Q: What does ML-DFT-r2SCAN give for amorphous Si$_{11}$Ge$_4$Sb$_4$Te$_{81}$ (remark: a learned potential made the glass)?
A: The total dielectric constant (electronic + ionic) is 25.8.

Q: What does ML-DFT-r2SCAN give for amorphous Ge$_{0.75}$Al$_{0.25}$O$_{1.411}$N$_{0.31}$ (remark: a learned potential made the glass)?
A: The total dielectric constant (electronic + ionic) is 8.3.